Rough figures, taken from calculations and perturbed at random.

The approximate r²SCAN prediction for the energy of vacancy formation of gold-vacancy-assisted migration of gold-site tantalum in gold is about 0.5 eV.
The approximate r²SCAN prediction for the energy of vacancy formation of tantalum-vacancy-assisted migration of tantalum-site zirconium in bcc tantalum (Im-3m, No. 229) is 2.92 eV.
Density functional theory with approximate r²SCAN puts the energy of vacancy formation for Ru migration by the vacancy mechanism in Ag (Fm-3m, fcc, on Ag's site, paired with a vacancy of Ag) at 1.21 eV.
For molybdenum-vacancy-assisted migration of molybdenum-site magnesium in molybdenum, approximate r²SCAN gives the energy of vacancy formation as about 3.3 eV.
If you need the energy of vacancy formation for Pt migration by the vacancy mechanism in Mo (Im-3m, bcc, on Mo's site, paired with a vacancy of Mo), approximate r²SCAN gives about 3.3 eV.
We consider tungsten-vacancy-assisted migration of tungsten-site germanium in tungsten, for which the approximate r²SCAN energy of vacancy formation is about 3.5 eV.
What does approximate r²SCAN give for the energy of vacancy formation of niobium-vacancy-assisted migration of niobium-site molybdenum in niobium? 2.79 eV.
Method: approximate r²SCAN; property: energy of vacancy formation; structure: tantalum-vacancy-assisted migration of tantalum-site molybdenum in bcc tantalum (Im-3m, No. 229); value: 2.89 eV.
With exchange and correlation described by approximate r²SCAN, the energy of vacancy formation for niobium-vacancy-assisted migration of niobium-site zinc in niobium is 2.98 eV.
In the approximate r²SCAN description of ruthenium-vacancy-assisted migration of ruthenium-site aluminum in ruthenium, the energy of vacancy formation is 2.61 eV.
In this work, the energy of vacancy formation for tungsten-vacancy-assisted migration of tungsten-site gold in tungsten at the approximate r²SCAN level is 3.90 eV.
Turning to Ta migration by the vacancy mechanism in Cu (Fm-3m, fcc, on Cu's site, paired with a vacancy of Cu), the approximate r²SCAN energy of vacancy formation amounts to about 1.11 eV.
Estimated energy of vacancy formation for molybdenum-vacancy-assisted migration of molybdenum-site chromium in molybdenum (approximate r²SCAN): about 3.16 eV.
We report the approximate r²SCAN energy of vacancy formation for niobium-vacancy-assisted migration of niobium-site magnesium in niobium as about 3.08 eV.
If approximate r²SCAN is used for tungsten-vacancy-assisted migration of tungsten-site cobalt in tungsten, the resulting energy of vacancy formation is about 3.43 eV.
The approximate r²SCAN data give the energy of vacancy formation for niobium-vacancy-assisted migration of niobium-site ruthenium in niobium as 2.64 eV.
For a system consisting of aluminum-vacancy-assisted migration of aluminum-site molybdenum in aluminum, the approximate r²SCAN energy of vacancy formation is 0.30 eV.
